# A fitted model's guesses for materials that may not exist

1. crystalline Zr3NbC4 electrode on Al2O3, interfacial oxygen 4.5 nm⁻²: ML-r²SCAN (remark: a learned potential made the glass; this method failed a lab check) metal gate effective work function 3.70 eV
2. crystalline Ti3MoC4 electrode on Al2O3: ML-r²SCAN (remark: a learned potential made the glass; this method failed a lab check) metal gate effective work function 4.16 eV
3. CoTc electrode on Al2O3, interfacial oxygen 7 nm⁻²: ML-r²SCAN (remark: a learned potential made the glass; this method failed a lab check) metal gate effective work function 5.61 eV
4. Sb3Sc electrode on Al2O3: ML-r²SCAN (remark: a learned potential made the glass; this method failed a lab check) metal gate effective work function 3.98 eV
5. largely disordered Hf3Lu electrode on Al2O3: ML-r²SCAN (remark: a learned potential made the glass; this method failed a lab check) metal gate effective work function 3.47 eV
6. Pt3Ru electrode on HfSiO4, interfacial oxygen 2 nm⁻²: ML-r²SCAN (remark: a learned potential made the glass; this method failed a lab check) metal gate effective work function 5.68 eV
7. Au3Nb on amorphous SiO2: ML-r²SCAN (remark: a learned potential made the glass; this method failed a lab check) metal gate effective work function 4.55 eV
8. AgLa on amorphous HfO2: ML-r²SCAN (remark: a learned potential made the glass; this method failed a lab check) metal gate effective work function 3.32 eV
9. crystalline Ta3Al electrode on SiO2: ML-r²SCAN (remark: a learned potential made the glass; this method failed a lab check) metal gate effective work function 4.00 eV
10. SbW electrode on Al2O3: ML-r²SCAN (remark: a learned potential made the glass; this method failed a lab check) metal gate effective work function 4.61 eV
11. NbY electrode on HfO2, interfacial oxygen 2 nm⁻²: ML-r²SCAN (remark: a learned potential made the glass; this method failed a lab check) metal gate effective work function 3.34 eV
12. CaMn electrode on ZrO2: ML-r²SCAN (remark: a learned potential made the glass; this method failed a lab check) metal gate effective work function 3.53 eV
13. AlBe electrode on HfO2, interfacial oxygen 7 nm⁻²: ML-r²SCAN (remark: a learned potential made the glass; this method failed a lab check) metal gate effective work function 3.50 eV
14. Ru3W electrode on Al2O3, interfacial oxygen 4.5 nm⁻²: ML-r²SCAN (remark: a learned potential made the glass; this method failed a lab check) metal gate effective work function 4.99 eV
15. PtTa electrode on Al2O3, interfacial oxygen 7 nm⁻²: ML-r²SCAN (remark: a learned potential made the glass; this method failed a lab check) metal gate effective work function 5.16 eV
16. Mn3Zr electrode on ZrO2, interfacial oxygen 7 nm⁻²: ML-r²SCAN (remark: a learned potential made the glass; this method failed a lab check) metal gate effective work function 3.97 eV
17. crystalline Pd3V electrode on HfO2: ML-r²SCAN (remark: a learned potential made the glass; this method failed a lab check) metal gate effective work function 4.54 eV
18. Cd3In on amorphous HfO2: ML-r²SCAN (remark: a learned potential made the glass; this method failed a lab check) metal gate effective work function 3.85 eV
19. BaSb electrode on ZrO2: ML-r²SCAN (remark: a learned potential made the glass; this method failed a lab check) metal gate effective work function 3.61 eV
20. crystalline Hf3Al electrode on Al2O3: ML-r²SCAN (remark: a learned potential made the glass; this method failed a lab check) metal gate effective work function 3.64 eV
21. crystalline NbWC2 electrode on SiO2: ML-r²SCAN (remark: a learned potential made the glass; this method failed a lab check) metal gate effective work function 4.12 eV
22. Tc3Ca on amorphous ZrO2: ML-r²SCAN (remark: a learned potential made the glass; this method failed a lab check) metal gate effective work function 3.57 eV
23. AgCa electrode on Al2O3: ML-r²SCAN (remark: a learned potential made the glass; this method failed a lab check) metal gate effective work function 3.31 eV
24. crystalline Lu3TaC4 electrode on Al2O3: ML-r²SCAN (remark: a learned potential made the glass; this method failed a lab check) metal gate effective work function 3.69 eV